# Output of a DFT surrogate for possibly hypothetical materials (not first-principles results)

At the ML-DFT (r2SCAN) level, an isolated Ga solute atom in face-centered cubic Ag shows a dissolution energy from the elemental solute of -0.03 eV.
According to ML-DFT (r2SCAN), an isolated Rh solute atom in hexagonal Mn (P6$_3$/mmc) has a dissolution energy from the elemental solute of -0.94 eV.
According to ML-r2SCAN+rVV10, a dilute Ti solute in Se (R-3m) has a dissolution energy from the elemental solute of -2.94 eV.
At the ML-r2SCAN+rVV10 level, an isolated O solute atom in rhombohedral Sb (R-3m) shows a dissolution energy from the elemental solute of -0.12 eV.
At the ML-DFT (r2SCAN) level, an isolated Rh solute atom in face-centered cubic Pd shows a dissolution energy from the elemental solute of 0.22 eV.
At the ML-DFT (r2SCAN) level, an isolated Cu solute atom in tetragonal Al (I4/mmm) shows a dissolution energy from the elemental solute of 0.01 eV.
According to ML-r2SCAN+rVV10, an isolated Ba solute atom in rhombohedral Bi (R-3m) has a dissolution energy from the elemental solute of -1.31 eV.
At the ML-DFT (r2SCAN) level, an isolated Ir solute atom in hexagonal Hf (P6$_3$/mmc) shows a dissolution energy from the elemental solute of -0.38 eV.
At the ML-r2SCAN+rVV10 level, an isolated Rh solute atom in black As shows a dissolution energy from the elemental solute of 0.04 eV.